Values estimated by a neural network for real and hypothetical materials.

[ML-r2SCAN] Pd16BiSn4ZnZr4(001) surface [Cm]: work function φ = 4.48 eV
[ML-r2SCAN] Ni4VTa(10-12) surface [P6/mmm]: work function φ = 4.60 eV
[ML-r²SCAN+rVV10] Mg5NaO4(0001) surface [P-3m1]: work function φ = 3.38 eV
[ML-r²SCAN+rVV10] Pd7Bi2Ga9ZnMg6(001) surface [P4mm]: work function φ = 4.40 eV
[ML-r2SCAN] AuMg4Sr(001) surface [Pmma]: work function φ = 2.80 eV
[ML-LDA] hafnium trialuminide(221) surface [Pm-3m]: work function φ = 4.37 eV
[ML-r²SCAN+rVV10] HgSrNa(001) surface [P4/nmm]: work function φ = 2.48 eV
[ML-PBEsol] AlPd2O6(131) surface [Cmmm]: work function φ = 6.82 eV
[ML-r²SCAN+rVV10] Y2Se2As3(0001) surface [R-3m]: work function φ = 6.13 eV
[ML-r2SCAN] Pt4PdTc5(120) surface [C2/m]: work function φ = 4.94 eV
[ML-r2SCAN] GaTi6Ge(311) surface [Fm-3m]: work function φ = 3.77 eV
[ML-r²SCAN+rVV10] Zr3Hf2P2O4(0001) surface [R-3m]: work function φ = 3.62 eV